These notes report only estimates from a machine-learned model of what the named methods would give, not calculations or measurements. Some random noise has been added.

We consider Zn at a site normally held by Si at the interface between TiAl2 and Si(111) (remark: an idealized interface), for which the estimated r2SCAN dopant segregation energy is -2.9 eV.
Checked the estimated r2SCAN segregation energy per atom (most stable interface position minus a position inside the semiconductor) for an interface between K and SiGe(110) containing an extra Cr atom between lattice sites (remark: an idealized interface) and got -1.00 eV.
Turning to AgZn on Si(111) with interstitial Zr at the interface (remark: an idealized interface), the estimated r2SCAN interface segregation energy (lowest-energy interface site minus semiconductor bulk site) amounts to about -2.0 eV.
For a single Hf interstitial at the interface of Si(100) with an overlayer of Cu (remark: an idealized interface), the energy of segregation (dopant at the optimal interface site minus dopant in the semiconductor) expected from estimated r2SCAN is -2.2 eV.
Going by estimated r2SCAN, the energy of segregation (dopant at the optimal interface site minus dopant in the semiconductor) for the W_i defect where a-Sc0.6La0.4O1.5 meets Si(100) (remark: an idealized interface; a learned potential made the glass) should be -1.3 eV.
The estimated r2SCAN value of the segregation energy for one Ru atom in an interstitial position in the interfacial region of a-Al0.6Nd0.4O1.5/Si(100) (remark: an idealized interface; a learned potential made the glass) is 0.3 eV.
The estimated r2SCAN data give the interfacial segregation energy for one Se atom in place of a host Si atom placed at the NbGe2-on-Si(100) interface (remark: an idealized interface) as about -2.1 eV.
Question: For the Pt2Ge (Fe2P type)/Si(111) interface with the Te-on-Si substitution (remark: an idealized interface), what is the interfacial segregation energy in estimated r2SCAN? Answer: -1.60 eV.
In estimated r2SCAN, the segregation energy associated with the Co interstitial in the interfacial region of Pd2Ga/Si(110) (remark: an idealized interface) is -1.85 eV.
